Estimated by a model fitted to DFT

Task: estimate the surrogate r2SCAN result for diffusion of O-site Br via O vacancies in SiO$_2$ in P3$_2$21 (α-quartz, triply positive).
Answer: migration barrier 3.51 eV